Task: estimate the ML-HSE06 result for rhombohedral NaMgF<sub>6</sub> (R-3, #148).
Answer: estimated band-gap energy 2.73 eV

Q: What does ML-r2SCAN+rVV10 give for glassy Zn<sub>21.6</sub>Si<sub>14.1</sub>Ga<sub>5.8</sub>O<sub>58.5</sub> (remark: a learned potential made the glass)?
A: The elastic modulus (E) is 81 GPa.